According to ML-PBEsol, a (101)-oriented HfAl2Zn3 surface (space group P4/mmm, no. 123) has an E_surf of 1.52 J/m^2.
At the ML-r2SCAN level, Ca2Ni9As8Pt3 (space group P4/mbm, no. 127) (remark: without LO-TO splitting) shows a highest-frequency Γ mode without LO–TO splitting of 292 cm-1.
At the ML-RPBE level, a (100)-oriented Ti6In2H surface (space group Fm-3m, no. 225) shows a hydrogen adsorption energy calculated with the RPBE functional of -0.87 eV.
According to ML-r2SCAN+rVV10, a neutral I vacancy in BiPb3I2Br (space group I4132) (I-rich) has an energy of formation of 2.39 eV.
At the ML-r2SCAN+U level, CaLaMnFeO6 (space group Pc, no. 7) (remark: without LO-TO splitting) shows a highest-frequency Γ mode without LO–TO splitting of 694 cm-1.
According to ML-r2SCAN, amorphous zirconium silicon titanium oxide (Si/(Zr+Si+Ti) = 0.35, Ti/(Zr+Si+Ti) = 0.14) (remark: a learned potential made the glass) has a static dielectric constant ε0 of 14.0.
At the ML-r2SCAN level, a neutral Rh vacancy in AsIr2Pt3Rh3 (space group Cm) (Rh-rich) shows an energy of formation of 0.85 eV.
At the ML-r2SCAN level, Pd12CuSn3 (space group P4/mmm, no. 123) shows a free-carrier plasma frequency of 3.31 eV.